Estimates from a network trained on simulations for materials that may not exist (not calculations)

We ran ML-r2SCAN+rVV10 on a-Ga0.9In0.1Ox (remark: a learned potential made the glass) and found that its density is 5.4 g/cm³.

When a-Zr0.65Si0.35O2 is calculated with ML-r2SCAN with HSE06's shift (remark: a learned potential made the glass; this method failed a lab check), the estimated Tauc gap is 5.4 eV.

When SrFe2Te4 (011) (space group Cccm, #66) is calculated with ML-r²SCAN, the ionization potential is 5.4 eV.

When Ta2NbN3 (space group Fmmm) is calculated with ML-HSE, the estimated band gap is 0.0 eV.

When Mg5Zn12Sb2 (space group C2/c, #15) is calculated with ML-r²SCAN, the estimated band gap is 0.0 eV.

We ran ML-r2SCAN+rVV10 with HSE06 band edges on the cubic AlAs(110)/rhombohedral Ga2O3(0001) heterointerface and found that its valence offset (film less substrate) is 3.1 eV.

We ran ML-r2SCAN+rVV10 with HSE06 band edges on Pm-3m ScPt3(100) on Fm-3m PbSe(100) (remark: this method failed a lab check) and found that its electron barrier is -0.1 eV.

We ran ML-r2SCAN+rVV10 with HSE06 band edges on K(110) on a LaAlO3(10−14) substrate and found that its electron barrier is 0.5 eV.

When Nb3Ir on β-Ga2O3(100) is calculated with ML-r2SCAN with HSE06 band edges (remark: this method failed a lab check), the electron barrier is 0.3 eV.

When Ba2SiSe5 (space group Cm) is calculated with ML-r2SCAN and r2SCAN+rVV10, the static permittivity is 13.

When Cs2AuSn (space group Amm2, #38) is calculated with ML-r2SCANh, the estimated band gap is 0.9 eV.

We ran ML-r2SCAN+rVV10 with HSE06 band edges on the cubic CdSe(100)/tetragonal ThOSe(001) heterointerface and found that its valence offset (film less substrate) is 0.6 eV.